# Properties predicted by machine learning for possibly hypothetical materials (not first-principles results)

At the ML-DFT (r2SCAN) level, Bi$_{4}$O$_{15}$SrTi$_{4}$ (space group No. 139) shows a cohesive energy per atom with spin-orbit coupling (SOC) of 5.34 eV per atom.

At the ML-DFT (r2SCAN) level, tetragonal CoCu₂CaBa₂O₆ (space group #123) shows a band gap pressure coefficient of 11 meV/GPa.

At the ML-DFT (r2SCAN) level, Cu$_{4}$InSi$_{2}$ (space group No. 65) shows an interband ε$_{2}$ at 0.75 eV of 33.9.

According to ML-r2SCAN+rVV10, AsSe$_{2}$ (space group No. 2) has an elastic constant C$_{11}$ of 39 GPa.

According to ML-DFT (r2SCAN), TaSi2OsPd (space group P4/mmm) has an interband ε$_{2}$ at 5 eV of 11.1.

At the ML-GW (G0W0@r2SCAN) level, alpha-HIO$_{3}$ shows an estimated minimum direct band gap of 5.38 eV.

According to ML-r2SCAN+rVV10, OSe$_{4}$Sr$_{5}$ (space group No. 79) has a F$_{vib}$ including zero-point energy at 1000 K of -452 meV atom⁻¹.

At the ML-DFT (r2SCAN) level, AuGeMgY (space group No. 216) shows an interband ε$_{2}$ at 2 eV of 12.6.